1. VGe2 on 6H-SiC(0001): ML-r²SCAN with HSE06 band edges (remark: this method failed a lab check) electron barrier 1.14 eV
2. AcTe in Fm-3m: ML-r²SCAN+rVV10 energy of formation -1.80 eV per atom
3. Cu(001)–ZnTiO3(0001) interface: ML-r²SCAN+rVV10 with HSE06 band edges electron barrier 1.83 eV
4. cubic CsF(100) on top of cubic Si(111): ML-r²SCAN+rVV10 (remark: this method failed a lab check) work of separation 0.65 J/m²
5. ordered CdGe0.5Si0.5P2 in No. 82: ML-hybrid DFT (HSE06) estimated band gap 2.05 eV
6. Re3V on amorphous ZrO2: ML-DFT (r2SCAN) (remark: a learned potential made the glass) unrelaxed work of separation 3.19 J/m²
7. antifluorite Na2Te(111)/cubic BaSnO3(100) heterojunction: ML-r²SCAN+rVV10 with HSE06 band edges valence offset (film less substrate) 1.81 eV
8. C10H13N5O4 in No. 4: ML-r²SCAN+rVV10 mean electron mass 9.0 electron masses
9. Sr2CaMgSn4O12 in No. 1: ML-DFT (r2SCAN) mean electron mass 0.36 electron masses
10. SrTi4Ni3Te4O24 in No. 163: ML-DFT (r2SCAN) (remark: without LO-TO splitting) top optical phonon 788 cm⁻¹
11. cubic CdF2(110) covered by orthorhombic NiGe(101), coincidence cell 2: ML-r²SCAN+rVV10 with HSE06 band edges (remark: this method failed a lab check) electron barrier 0.70 eV
12. Hf5AlPb2 in No. 140: ML-DFT (r2SCAN) energy of formation -0.27 eV per atom
13. amorphous Ge33Si30Fe21P16 oxide: ML-r²SCAN+rVV10 (remark: a learned potential made the glass) formation energy -2.30 eV/atom
14. K2VSbSe2S3 in P1: ML-r²SCAN+rVV10 mean electron mass 3.6 electron masses
15. Au alloyed with Os (T = 600 K): ML-DFT (r2SCAN) free energy of segregation to grain boundaries -0.10 eV
16. interface between a-B2Ba2O5 and GaN: ML-r²SCAN with hybrid band edges (remark: a learned potential made the glass; this method failed a lab check) electron barrier 2.01 eV
17. SrHfZnO4 in No. 62: ML-r²SCANh static permittivity 15.3
18. Cs2Rb4Na3Sb3 in No. 160, at 300 kelvin: ML-r²SCAN+rVV10 isotopically pure lattice thermal conductivity 0.44 W/(m K)
19. YAuO in No. 129: ML-DFT (r2SCAN) resistivity at 300 K 37.6 μΩ cm
20. hexagonal WS2(0001) covered by cubic NbO(100): ML-r²SCAN+rVV10 with HSE06 band edges (remark: this method failed a lab check) electron barrier 0.59 eV
21. Ho3Mn2Co10 in P-3m1: ML-DFT (r2SCAN) (remark: 4f levels left out) estimated band gap 0.00 eV
22. amorphous Hf0.59Zr0.22Al0.19O0.913N0.661: ML-r²SCAN with HSE06's shift (remark: a learned potential made the glass; this method failed a lab check) estimated Tauc gap 3.40 eV
23. BaTiO3/LaScO3 heterojunction, strained to BaSnO3 (001): an ML model of a dielectric-dependent hybrid+SOC (remark: this method failed a lab check) hole barrier from the first layer into the second 0.38 eV
24. a-ZrO2 with a crystalline ScTiN2 metal gate, with 7 interfacial O atoms per nm²: ML-DFT (r2SCAN) (remark: a learned potential made the glass) unrelaxed work of separation 3.97 J/m²